Machine-learning estimates, not calculations

With ML-predicted HSE06, we obtain for a sodium-on-indium substitution adjacent to a tellurium-on-oxygen substitution in bixbyite In2O3 (remark: shallow levels aren't counted) a transition level above valence band (0/-2) of 2.3 eV.